InSe(0001) [P63/mmc] deposited on Sc2Si2O7(010) by ML-r²SCAN+rVV10 (remark: this method failed a lab check) -> work per unit area to separate the interface into two free surfaces 0.37 J m⁻²
trigonal Pr2O3(0001) deposited on MgF2(100), lattice match 2 by ML-r²SCAN+rVV10 (remark: this method failed a lab check) -> work per unit area to separate the interface into two free surfaces 1.07 J m⁻²
Li3PO4(110) deposited on ZnSiN2(120), lattice match 3 by ML-r²SCAN+rVV10 (remark: this method failed a lab check) -> work per unit area to separate the interface into two free surfaces 1.35 J m⁻²
Ta(100) deposited on bcc W(110) by ML-r²SCAN+rVV10 (remark: this method failed a lab check) -> work per unit area to separate the interface into two free surfaces 5.05 J m⁻²
IrP3(100) deposited on cubic CdS(100) by ML-r²SCAN+rVV10 (remark: this method failed a lab check) -> work per unit area to separate the interface into two free surfaces 1.47 J m⁻²
YZn(110) deposited on AgYTe2(101) by ML-r²SCAN+rVV10 (remark: this method failed a lab check) -> work per unit area to separate the interface into two free surfaces 1.52 J m⁻²
MoO3(100) deposited on ZnAl2S4(100) by ML-r²SCAN+rVV10 (remark: this method failed a lab check) -> work per unit area to separate the interface into two free surfaces 0.45 J m⁻²
FePt(100) deposited on Ta3I7(001) by ML-r²SCAN+rVV10 (remark: this method failed a lab check) -> work per unit area to separate the interface into two free surfaces 0.83 J m⁻²
BiOI(001) deposited on tetragonal HfO2(001) by ML-r²SCAN+rVV10 (remark: this method failed a lab check) -> work per unit area to separate the interface into two free surfaces 0.28 J m⁻²
NdTe(100) deposited on KF(100) by ML-r²SCAN+rVV10 (remark: this method failed a lab check) -> work per unit area to separate the interface into two free surfaces 0.31 J m⁻²
YP(100) deposited on Cu2CdGeSe4(001) by ML-r²SCAN+rVV10 (remark: this method failed a lab check) -> work per unit area to separate the interface into two free surfaces 0.86 J m⁻²
Pt6Si5(001) deposited on CdO(100) by ML-r²SCAN+rVV10 (remark: this method failed a lab check) -> work per unit area to separate the interface into two free surfaces 2.26 J m⁻²